Formula, Space group, System, Method, Remark, Result
Ba4DyO(BO3)3, Cmm2, -, ML-r2SCAN, without LO-TO splitting, ω_max(Γ) 1363 cm^-1
Ge2 O6 Sr1 V1, "C2/c, monoclinic", -, ML-r2SCANh, -, estimated bandgap energy 1.43 eV
K1 O8 P2 V1, "P21/c, monoclinic", point defect Vac_O, ML-r2SCAN with HSE06 band edges, further charges may be stable, (+1/0) charge transition level above the VBM 2.43 eV
a-P0.8Sc0.2O2.3/InAs gate stack, -, -, ML-r2SCAN with hybrid band edges, a learned potential made the glass; this method failed a lab check, CBM of the insulator relative to the semiconductor 5.11 eV
Eu1 La1 O3, "C2/c, monoclinic", point defect C_O, ML-HSE06, further charges may be stable, (0/−1) charge transition level above the VBM 2.65 eV
glassy silicon titanium oxide (Si0.78Ti0.22O2), -, -, ML-r2SCAN+rVV10, a learned potential made the glass, Young's modulus 62 GPa
Ag1 Ga2 Mg5, "Pbam, orthorhombic", (110) surface plane, ML-PBEsol, -, vacuum work function 3.76 eV
N3 O2 Ti8, "Cmmm, orthorhombic", (221) surface plane, ML-r2SCAN, -, OH adsorption energy using the regularized-restored SCAN (r²SCAN) functional -2.44 eV
Ce1 In2 Sn3, "Pbcm, orthorhombic", (100) surface plane, ML-r2SCAN, -, vacuum work function 3.95 eV
CrMnRh6, P-6m2, -, ML-r2SCAN, -, modulus of rigidity 112 GPa
La6Ni2Rh, P21/c, -, ML-r2SCAN, -, bulk elastic modulus 36.1 GPa
monolayer MoSSe (S side down) on Td-WTe2, -, -, ML-r2SCAN+rVV10, -, rigid work of separation 0.28 J/m2
solid solution of lithium in silver at a temperature of 800 K, -, -, ML-r2SCAN, -, Gibbs energy of GB segregation -0.09 eV
"β-Ga2O3–β-Al0.5In0.5GaO3 heterointerface, strained to β-Al0.5In0.25Ga1.25O3 (010)", -, -, an ML model of a dielectric-dependent hybrid+SOC, this method failed a lab check, VBM of the first layer relative to the second layer -0.21 eV
B10 Mg4 Mn1, "P6/mmm, hexagonal", -, ML-r2SCAN, -, intrinsic resistivity at 300 K 14.1 uOhm cm
Au1 S2 V1, "P63/mmc, hexagonal", (0001) surface plane, ML-RPBE, -, energy of carbon adsorption with the revised Perdew–Burke–Ernzerhof (RPBE) functional 3.93 eV
Pt(001) deposited on BaO(001), -, -, ML-r2SCAN+rVV10 with HSE06 band edges, -, n-type SBH 1.65 eV
LiYAs2O7, C2, -, ML-r2SCAN+U, without LO-TO splitting, ω_max(Γ) 927 cm^-1
Ti15Nb4V6Cu9Pd6, Immm, -, ML-r2SCAN, -, estimated bandgap energy 0.00 eV
CaBPTe, R3m, carriers: both, ML-HSE06 with spin-orbit coupling where it matters, -, electron band mass 0.40 m0
As1 Ga1 Nb6, "Pm-3, cubic", (201) surface plane, ML-PBEsol, -, vacuum work function 4.09 eV
hexagonal YSi2(10-11)/triclinic HfZrO4(101) [baddeleyite (-101)] stack, -, -, ML-r2SCAN+rVV10 with HSE06 band edges, this method failed a lab check, n-type SBH 1.24 eV
P1 S1, "P21/c, monoclinic", -, ML-r2SCAN+rVV10, -, hole effective mass mp* 2.21 m0
"cubic Al(100) on a tetragonal TlInTe2(211) substrate, coincidence cell 4", -, -, ML-r2SCAN+rVV10, this method failed a lab check, work per unit area to separate the interface into two free surfaces 0.61 J/m2
Ga1 Mg1 Sn4, "Pmmm, orthorhombic", -, ML-r2SCAN, -, intraband plasma frequency 8.12 eV
I-42d CuBSe2(101) on R-3m Cs2O(0001), -, -, ML-r2SCAN+rVV10, this method failed a lab check, work per unit area to separate the interface into two free surfaces 0.42 J/m2
scandium, "I41/amd, tetragonal", single zinc impurity atom, ML-r2SCAN, -, ΔH_sol (elemental solute reference) -0.47 eV
Mg3 Na1 Sn12, "P4/mmm, tetragonal", -, ML-r2SCAN, -, intraband plasma frequency 6.24 eV
CdS(000-1) contacted by VSb2, -, -, ML-r2SCAN with HSE06 band edges, this method failed a lab check, n-type SBH 0.58 eV
Hf1 O24 Sn3 Tl4 W4, "P312, trigonal", -, ML-r2SCAN+rVV10, -, modulus of rigidity 40.1 GPa
In3SbSe6, C2/m, (001) surface, ML-r2SCAN+rVV10, -, E_vac − E_VBM 5.54 eV
Be16 Hg16 O1 Te31, "Imm2, orthorhombic", (010) surface plane, ML-r2SCAN, -, specific surface energy 0.21 J/m2